Ca4Sc2Sn5 [P2/m]
functional: ML-DFT-r2SCAN
D(EF) with spin-orbit interaction: 0.433 per eV per atom

NbS4 [#124]
functional: ML-DFT-r2SCAN
shear sound velocity: 3.33 km/s